Output of a DFT surrogate for real and hypothetical materials (not first-principles results)

- InBiF6 in R-3: ML-r2SCAN+U and HSE06 high-frequency relative permittivity 2.44
- Mg5Ga2Te2Se4S2 in Cc, Se-on-Ga antisite defect (Se_Ga): ML-HSE (remark: further charges may be stable) trap level Et − Ev (+/0) 0.91 eV
- Ca2PdIn3 in Pmm2, (100) surface: ML-r²SCAN work function 3.29 eV
- FeV2O7 in P21: ML-r2SCAN+U shear elastic modulus 23.0 GPa
- Ba2SrMgTa2O9 in P-3m1: ML-r²SCAN (remark: without LO-TO splitting) highest optical phonon frequency at Γ 844 cm^-1
- c-BN(110) contacted by TaGe2: ML-r²SCAN interface energy 3.79 J/m2
- non-crystalline As–Sb–Te–Se (13 at.% As, 25 at.% Sb, 36 at.% Te and 26 at.% Se): ML-r²SCAN (remark: a learned potential made the glass) static dielectric constant 32.7
- a-Al0.8Si0.2O1.6–InAlAs2 interface: ML-r2SCAN with hybrid band edges (remark: a learned potential made the glass; this method failed a lab check) conduction-band edge of Al0.8Si0.2O1.6 above that of InAlAs2 2.20 eV
- PbTiO3/CaZrO3 on Ba0.5Sr0.5TiO3(001): an ML model of a dielectric-dependent hybrid + SOC (remark: this method failed a lab check) conduction-band edge of CaZrO3 above that of PbTiO3 2.31 eV
- K3Fe12O4N10 in I-42m: ML-HSE estimated band gap 0.09 eV
- TaMn4Pt5Au10 in P4/mmm, Pt migration by the vacancy mechanism, path: the easiest: ML-r2SCAN on a learned potential's paths diffusion energy barrier 1.60 eV
- Os(0001) on CaF2(111) (fluorite structure): ML-r2SCAN+rVV10 (remark: this method failed a lab check) interface separation energy 0.53 J/m2
- graphite/ML BiOCl junction: ML-r2SCAN+rVV10 with HSE06 band edges (remark: this method failed a lab check) Schottky barrier height for electrons -0.01 eV
- Ru3Ga/a-HfO2 interface: ML-r²SCAN (remark: a learned potential made the glass) unrelaxed work of separation 1.57 J/m2
- cubic LaZn(110)/orthorhombic La2TiO5(010) contact: ML-r2SCAN+rVV10 with HSE06 band edges (remark: this method failed a lab check) Schottky barrier height for electrons 0.60 eV
- body-centered cubic molybdenum, dilute Y dopant: ML-r²SCAN dissolution energy from the elemental solute 1.68 eV